Approximate values from a learned model for materials that may not exist:

We ran ML-DFT-r2SCAN on FeZn8BeMnMg [Cmcm, no. 63] and found that its formation energy per atom including spin-orbit coupling is -0.02 eV atom⁻¹.

When Sn4Hf3PdSr2 [P-4m2, no. 115] is calculated with ML-DFT-r2SCAN, the formation energy per atom including spin-orbit coupling is -0.49 eV atom⁻¹.